crystal	space group	method	remark	result
Ba3Pd2Bi3	R3	ML-r2SCAN+rVV10	-	G 16.8 GPa
InAg8Ca3	R3m	ML-r²SCAN	-	formation energy -0.23 eV/atom
K3Sb	Fm-3m	ML-r²SCAN	-	high-frequency relative permittivity 6.07
amorphous Sc72Si28 oxynitride with 50% N	-	ML-r2SCAN with HSE06's shift	a learned potential made the glass; this method failed a lab check	estimated Tauc gap energy ET 3.75 eV
AlAg6(001) surface	C2/m	ML-r²SCAN	-	electron work function 4.34 eV
Al9FeCa	P6_3/mmc	ML-r²SCAN	-	intraband plasma frequency 3.66 eV
AuCu on an AlP(110) substrate	-	ML-r²SCAN	-	areal energy density of the interface 0.88 J/m²
La3In2Si2PdPt	Cmcm	ML-PBEsol + spin-orbit coupling	-	bulk resistivity at room temperature 80 μΩ cm
SnCaSe2	Pmmn	ML-r2SCAN+rVV10	-	G 29.9 GPa
In3Au3Li(3-1-21) surface	R-3	ML-r²SCAN	-	electron work function 4.04 eV
Ca2GeO4	Pnma	ML-r2SCAN, quasi-harmonic to first order	-	r²SCAN orientation-averaged coefficient of linear thermal expansion at 300 K 8.5 ×10⁻⁶ K⁻¹
NiB on a diamond(001) substrate	-	ML-r2SCAN with HSE06 band edges	this method failed a lab check	φBn 4.51 eV